Compound	Space group	System	Functional	Remark	Transition level above valence band (0/-1) [eV]
TiO₂	Pbcn, #60	Ga_Ti defect	ML-HSE	further charges may be stable	0.62